Machine-learning estimates

We ran ML-HSE06 + spin-orbit coupling on an In<sub>0.625</sub>Al<sub>0.0625</sub>Ga<sub>0.3125</sub>As/InP<sub>0.25</sub>As<sub>0.75</sub> heterostructure on a (110) InP substrate (remark: this method failed a lab check) and found that its electron barrier from the first layer into the second is -0.01 eV. When 1L HfSe<sub>2</sub> supported on RhTe<sub>2</sub> is calculated with ML-r2SCAN+rVV10, the unrelaxed work of separation is 0.28 J/m². We ran ML-r²SCAN on ZnP<sub>2</sub> (space group #33) and found that its electron effective mass is 0.63 m_e. We ran ML-r2SCAN+rVV10 on Hf<sub>3</sub>P<sub>4</sub> (space group #123) and found that its bulk modulus is 130 GPa. We ran ML-r2SCAN+rVV10 on cubic CaO(100) on top of tetragonal Bi<sub>2</sub>O<sub>2</sub>Te(101) (remark: this method failed a lab check) and found that its work of separation is 0.57 J/m². When Sn<sub>2</sub>ScSbO<sub>6</sub>(10-1) surface (space group #15) is calculated with ML-r²SCAN, the surface energy is 0.40 J/m2. We ran ML-r2SCAN+rVV10 on Cu<sub>2</sub>GeTe<sub>3</sub> (space group #9) and found that its shear modulus is 26.1 GPa. We ran ML-r2SCAN+rVV10 on Ba<sub>3</sub>Al<sub>2</sub>Te<sub>6</sub> (space group #157) and found that its bulk modulus is 25.8 GPa. We ran ML-r2SCAN+rVV10 on SiSeO(001) surface (space group #14) and found that its surface energy is 0.19 J/m2. We ran ML-HSE06 on BaNiPbO<sub>4</sub> (space group #74) and found that its estimated band gap is 1.73 eV. We ran ML-r2SCAN+U on VS(SH) (space group #7) and found that its formation energy is -0.73 eV/atom. We ran ML-r²SCAN on La<sub>2</sub>MgAu<sub>4</sub>Al<sub>3</sub> (space group #115) and found that its bulk modulus is 94 GPa. We ran ML-r²SCAN on Gd<sub>4</sub>Ga<sub>2</sub>O<sub>9</sub> (space group #14) and found that its shear modulus is 58 GPa. We ran ML-r2SCAN+rVV10 on Fm-3m ZrO2(111) on Fm-3m Cu(111), fit 2 (remark: this method failed a lab check) and found that its work of separation is 1.21 J/m². When Si<sub>34.2</sub>Y<sub>6</sub>O<sub>24.5</sub>N<sub>35.3</sub> glass is calculated with ML-r2SCAN+rVV10 (remark: a learned potential made the glass), the formation energy is -1.91 eV/atom. When orthorhombic Ca<sub>2</sub>Ga<sub>2</sub>O<sub>5</sub>(010) covered by hexagonal Zr(0001) is calculated with ML-r2SCAN+rVV10 with HSE06 band edges (remark: this method failed a lab check), the electron barrier is 0.30 eV. When Zr<sub>2</sub>Ni<sub>2</sub>InSb (space group #6) is calculated with ML-r²SCAN, the electron effective mass is 0.65 m_e. When a LaScO<sub>3</sub>/BaTiO<sub>3</sub> heterostructure on a (001) LaInO<sub>3</sub> substrate is calculated with an ML model of a dielectric-dependent hybrid + spin-orbit coupling (remark: this method failed a lab check), the electron barrier from the first layer into the second is -2.75 eV. We ran ML-r2SCAN+rVV10 on AgVP<sub>2</sub>S<sub>6</sub>(010) surface (space group #13) (from the bulk band edges) and found that its ionization potential is 5.80 eV. When OsInGaAl(100) surface (space group #31) is calculated with ML-RPBE, the adsorption energy of H by RPBE is -0.51 eV. We ran ML-r²SCAN on MgRh<sub>2</sub>Cu(401) surface (space group #12) and found that its adsorption energy of O by r2SCAN is -0.38 eV. We ran ML-r²SCAN on the neutral point defect Vac<sub>Sc</sub> in ScPd<sub>2</sub>Cd (space group #225) (scandium chemical potential at its upper limit) and found that its formation energy is 2.99 eV. When Pnma NiSi(001) on R-3c Fe2O3(01-12) is calculated with ML-r2SCAN+rVV10 (remark: this method failed a lab check), the work of separation is 2.33 J/m². We ran ML-r²SCAN on Mg<sub>5</sub>TeSe<sub>3</sub>S (space group #1) and found that its electronic permittivity by r2SCAN is 4.35. When Cu in dilute solid solution in Ca (space group #229) is calculated with ML-r²SCAN, the heat of solution from its element is 0.72 eV. We ran ML-HSE06 on Ag<sub>2</sub>CuF<sub>4</sub> (space group #14) and found that its formation energy is -1.41 eV/atom. When BaGeO2 (space group Pnma) is calculated with ML-r²SCAN, the electronic permittivity by r2SCAN is 4.20. We ran ML-r²SCAN on AgGeTe2 (space group Cm) and found that its formation energy is -0.02 eV/atom. We ran ML-r2SCAN+rVV10 with HSE06 band edges on rhombohedral Ba<sub>3</sub>Nb<sub>2</sub>O<sub>8</sub>(0001)/orthorhombic Ta<sub>3</sub>N<sub>5</sub>(001), coincidence cell 2 and found that its valence offset (film less substrate) is -3.02 eV. When Mn<sub>5</sub>Sn (space group #164) is calculated with ML-r²SCAN, the plasma frequency is 3.41 eV. When Ag<sub>3</sub>ScO<sub>3</sub>(100) surface (space group #2) is calculated with ML-r2SCAN+rVV10, the ionization potential is 5.44 eV. We ran ML-DD-RSH-CAM on the point defect Vac<sub>N</sub> in Ba<sub>2</sub>MgC<sub>6</sub>O<sub>6</sub>N<sub>6</sub> (space group #148) (remark: further charges may be stable) and found that its transition level above valence band (+1/0) is 4.11 eV.